At the ML-r²SCAN level, Au2 Pt1 Zr6 in P6̄2m, no. 189 shows an estimated band gap of 0.00 eV.
According to ML-r²SCAN+D4, H1 K2 S4 Sb1 Zn1 in P1̄, no. 2 has an estimated band gap of 3.10 eV.